Output of a DFT surrogate for known or invented materials (not calculations):

Calculations on monoclinic EuGe2I6 (space group C2/m, No. 12) with ML-r2SCAN+rVV10 shifted to the HSE06 gap yield an estimated absorption threshold measured from the band-gap energy of 0.289 eV.